Estimated by a model fitted to DFT

Pm-3m Cu3Au(111) on P213 CoSi(110)
functional: surrogate r²SCAN+rVV10
work per unit area to separate the interface into two free surfaces: 2.79 J m-2

TaN(112̄0) [P6̄m2] on top of Mo₃B₂(100)
functional: surrogate r²SCAN+rVV10
work per unit area to separate the interface into two free surfaces: 3.97 J m-2